Properties predicted by machine learning.

formula & theory & remark & electron barrier from the first layer into the second [eV] \\
\hline
SrHf$_{0.75}$Ti$_{0.25}$O$_3$/BaZr$_{0.5}$Sn$_{0.5}$O$_3$ heterojunction, coherently strained to (001)-oriented BaHf$_{0.5}$Sn$_{0.5}$O$_3$ & an ML model of a dielectric-dependent hybrid+SOC & this method failed a lab check & 1.53 \\
La$_{0.5}$Y$_{0.5}$Sc$_{0.75}$Lu$_{0.25}$O$_3$/SrSnO$_3$ heterojunction, coherently strained to (001)-oriented BaSnO$_3$ & an ML model of a dielectric-dependent hybrid+SOC & this method failed a lab check & -2.88 \\